Learned estimates of DFT results for known or invented materials (not first-principles results)

Ta2S9 in Cc by ML-r²SCAN+rVV10 → m_h* 3.8 m_0
Cs₂CaNb₂O₇ (cesium calcium niobium oxide) in I4/mmm, No. 139 by ML-r2SCAN → conduction-band effective mass 0.49 m_0
Hg0.3125Mg0.6875Te/MgSe0.25Te0.75 on In0.75Al0.25Sb(110) by ML-HSE06 with spin–orbit coupling (remark: this method failed a lab check) → band offset VBM(first layer) − VBM(second layer) 0.51 eV
cubic SrTe(100) deposited on cubic Ge(111), fit 3 by ML-r²SCAN+rVV10 with HSE06 band edges → band offset VBM(film) − VBM(substrate) -1.46 eV